At the ML-r2SCAN meta-GGA level, TbMoO4Cl (C2/m) (at 300 K) shows a four-phonon share of heat-carrying phonon scattering in per cent of 21. At the ML-r2SCAN meta-GGA level, orthorhombic Pt-Cu-Au compound Pt₆CuAu₅ (Immm) shows a lightness (L*) of 84.